## LaTaSb₂ (space group Pnma)
ML-DFT-r2SCAN results
remark: probably metallic, and in good metals electrons carry most of the heat
lower limit of lattice thermal conductivity: 0.543 W/m-K

## AgCrF₆ (space group R3̄)
ML-DFT-r2SCAN results
lower limit of lattice thermal conductivity: 0.761 W/m-K